* Li8Ti3CO12 (space group Pc): ML-r2SCAN meta-GGA estimated minimum direct energy gap 3.4 eV